* cubic Ge(110)/tetragonal Sr$_{2}$ZnN$_{2}$(001) interface: ML-r2SCAN+rVV10 (remark: this method failed a lab check) work of separation 0.81 J/m²
* Y$_{3}$Mg$_{2}$TiSe$_{8}$(10-11) surface (R-3m), from the bulk band edges: ML-r2SCAN meta-GGA ionization energy 4.39 eV
* NH$_{4}$B$_{4}$Br$_{5}$ (P-4): ML-r2SCAN+rVV10 shear modulus 6.7 GPa
* a-Si$_{0.75}$Ca$_{0.16}$Y$_{0.09}$O$_{x}$: ML-r2SCAN meta-GGA (remark: a learned potential made the glass) static dielectric constant 6.30